Output of a DFT surrogate (not first-principles results).

ML-r2SCAN predicts that Cu3Zn8Au(02-21) (R3m) has a surface energy γ of 1.11 J m-2.
ML-r2SCAN predicts that MoSe15O48(01-12) (R-3) has a surface energy γ of 0.39 J m-2.